Surrogate-model predictions

Compound  Space group  Case  Method  Result
4H-silicon carbide  -  I-for-Si substitution adjacent to the Cl interstitial (I_Si–Cl_i)  estimated HSE  E_bind for I_Si (q = +1) + Cl_i (q = +1) ⇌ (I_Si-Cl_i) (q = +2) (positive means attraction) 0.4 eV
HfO2  Pca21  Li on Hf's site next to S on O's site  surrogate HSE  E_bind for Li_Hf (q = -1) + S_O (q = +4) ⇌ (Li_Hf-S_O) (q = +3) (positive means attraction) 5.3 eV